{"formula": "triclinic Al(SO4)F", "sg": "P-1", "xc": "ML-r2SCAN+U", "Pugh's ductility index (B/G)": 1.41}